Estimates, from a fitted model

Columns: ML-estimated band gap [electronvolts]; ML-estimated average atomic volume [Å³]
Ca2GeS4: 3.0, 24.7
AlBi2Se2FCl4: 1.7, 25.5
Ge0.02As7.98S8.1: 2.4, 25.3
Ba0.096La0.864ScO3: 5.8, 13.37
FeGe0.8Ti0.2O3: 2.2, 11.03
CuAlBr3.2H0.8: 4.4, 25.9
Ca2As2O7 (Imma): 5.1, 12.94
ZrCd3S2Cl6: 3.3, 24.8
Sr5MgTe6: 3.1, 34.7
AlRbH4: 6.2, 17.65
HgNaSe2: 1.5, 25.7
Rb3Sb0.7Bi1.3Cl9: 2.7, 31.8
Ba0.2Sr1.8ZnWO6: 3.7, 12.68
KB6Se4Br6O8: 3.6, 21.0
ZrTe0.1S1.9: 1.4, 23.2
KLaTe1.99Se0.01: 2.5, 38.3
Co2FeO3: 2.5, 10.06
Eu4Si3Se6O6: 1.7, 18.56
LaScS3: 2.2, 22.4
Rb2TeF6: 5.0, 18.12
CsSbTe3: 0.8, 40.1
Cd0.7Mn0.3Te: 1.9, 32.9
Eu3Ag2Ge2Se7.36Te0.64: 1.8, 26.4
V2Ti2Ca4O13: 2.4, 11.81
MoSO: 1.8, 14.50
Bi0.99Sb1.01Te2O: 0.42, 26.8
Zn0.19Mn2.81O4: 2.3, 10.71
Pr0.97Nd0.03Ho3S6: 2.3, 22.9
Zn0.91Al0.1P0.09S0.9: 3.0, 19.80
Gd2Cr6Cu3S15: 0.9, 17.81
K5CsSe3: 2.3, 38.8
CaBa2SO6: 5.2, 14.04